formula; space group; system; theory; vacuum work function [eV]
AgMnPd₁₄(211) surface; P4/mmm, #123; -; ML-r2SCAN meta-GGA; 4.9
CuPtTi(101) surface; Pnma, #62; -; ML-r2SCAN meta-GGA; 4.4
Al₇CoZn₅₆(010) surface; Cmc2₁, #36; -; ML-r2SCAN meta-GGA; 4.4
CrIr₂Ti₃(110) surface; Cmmm, #65; -; ML-r2SCAN meta-GGA; 3.9
AuGa₂Hf₈Mo(112) surface; P4₂/mmc, #131; -; ML-r2SCAN meta-GGA; 3.7
MgHfRhCu; F-43m; (110) surface; ML-r2SCAN meta-GGA; 4.1
AlBa₂CaSi₂(100) surface; Ibam, #72; -; ML-r2SCAN meta-GGA; 2.4
Ir₄Nd₂Th(112) surface; Immm, #71; -; ML-r2SCAN meta-GGA; 3.5
NiIr2O6; Pnma; (110) surface; ML-r2SCAN meta-GGA; 6.4
SrAg2Al5; P6/mmm; (21-31) surface; ML-r2SCAN meta-GGA; 3.9
Na₄Si₂₃(100) surface; Pm3̄n, #223; -; ML-r2SCAN meta-GGA; 3.8
ordered Ba₀.₅Sr₀.₅In₂(011) surface; Imm2, #44; -; ML-r2SCAN meta-GGA; 2.8